compound & space group & system & functional & remark & (1+/0) donor level above the valence band [eV] \\
\hline
rhombohedral Be$_{2}$MgFe$_{2}$O$_{6}$ & #166 & vacant oxygen site & ML-HSE & further charges may be stable & 2.27 \\
orthorhombic TaK$_{3}$O$_{4}$ & #31 & potassium-on-tantalum antisite defect & ML-r2SCAN with HSE06 band edges & further charges may be stable & 1.67 \\